Estimates, from a fitted model

Columns: ML-estimated polycrystalline Young's modulus [GPa]; ML-estimated formation enthalpy [eV/atom]; ML-estimated Debye temperature [K]; ML-estimated compression modulus [gigapascals]; ML-estimated total thermal conductivity [W m⁻¹ K⁻¹]
YMn6Sn5.17Ge0.83 116 -0.24 312 65 6.3
Ti4AlSe3 (P6_3/mmc) 146 -1.05 397 109 3.2